Crystal & Method & Electron barrier [eV] \\
\hline
BaSO$_{4}$(001) covered by Cu(111) & ML-r²SCAN+rVV10 with HSE06 band edges & 4.18 \\